Neural-network predictions for possibly hypothetical materials (not first-principles results).

[ML-r²SCAN+rVV10 with HSE06 band edges] monoclinic TaAs2(100)/tetragonal HfO2(001) contact, fit 2 (remark: this method failed a lab check): electron Schottky barrier = 1.81 eV